Estimates, from a fitted model

Columns: ML-estimated enthalpy of formation ΔH_f [eV/atom]; ML-estimated melting point [K]; ML-estimated thermal conductivity k [W m⁻¹ K⁻¹]; ML-estimated Debye temperature [K]
Y₃Ni₅O₁₂ is -2.22 1733 4.42 501
AsRhO4 is -1.19 1271 12.2 454
CoH3 is 0.09 726 18.9 644
DyAs₂ is -1.07 1633 5.5 285
Sn₀.₈₆₂₇Cu₀.₁₅₂₂O₂ is -1.77 1710 11.5 490
Cd₀.₄Sn₀.₆ is -0.01 449 27.3 142
SnCl₄ is -1.07 290 1.25 135
Lu₂Ga is -0.55 1562 9.4 218
Ca3Al2S6 is -1.93 1424 1.78 339
Br₂Cu₁₁ is -0.13 1086 50.0 265
K₃AgTe₂S₃ is -0.76 770 0.75 181
BeSiAs₂ (space group Pna2₁) is -0.30 1677 59 464
Zn₀.₉₃Al₀.₀₇S is -1.08 1777 8.2 345
YTi₃ is -0.04 1661 10.3 344
Sm₂Se₅O₁₃ is -1.74 963 1.31 276
Rh₂SeO₆ is -0.86 1274 9.9 436